Estimates for ideal, clean interfaces

Ni(001) on MoC(10−11) (tungsten carbide type) by ML-r²SCAN+rVV10 (remark: this method has passed no lab check, and failed one on pairs that react) -> work of separation 4.26 J/m²
tetragonal TiSb2(101) on top of cubic Li2S(110) by ML-r²SCAN+rVV10 (remark: this method failed a lab check: work of separation) -> work of separation 0.75 J/m²
rhombohedral Bi2GeTe4(0001) on top of hexagonal CdSe(11-20) by ML-r²SCAN+rVV10 -> work of separation 0.21 J/m²
orthorhombic Ni2Si(001) on top of body-centered cubic Na(100) by ML-r²SCAN+rVV10 -> work of separation 1.56 J/m²